Task: estimate the ML-r2SCAN meta-GGA result for RuEuRb3F9 in #147.
Answer: formation energy per atom -3.0 eV per atom

Q: What does ML-r²SCAN+rVV10 give for Tl5SrGeVS8(0 1 3) in #18?
A: The surface energy σ is 0.3 J/m².

Task: estimate the ML-r2SCAN meta-GGA result for the (10-11) surface of GdMn6Rh in R-3m.
Answer: workfunction 3.4 eV

Q: What does ML-r²SCAN+rVV10 with HSE06 band edges give for Sn(100) on AlF3(11−20) (rhombohedral trifluoride structure)?
A: The n-type Schottky barrier is 1.4 eV.

Task: estimate the ML-r2SCAN meta-GGA result for Al6GaSiO12 in C2/m (remark: without LO-TO splitting).
Answer: top zone-centre optical mode 920 cm^-1

Task: estimate the ML-r²SCAN+rVV10 result for monolayer GaTe on Cu3Au(111).
Answer: unrelaxed work of adhesion 0.7 J/m²

Task: estimate the ML-r²SCAN+rVV10 result for a-Al-Mg-P-O (cation ratio Al:Mg:P = 53:32:15) (remark: a learned potential made the glass).
Answer: per-atom formation energy -3.0 eV per atom

Q: What does ML-r2SCAN meta-GGA give for LaMoO4F in P21/c?
A: The electron band mass is 5 m0.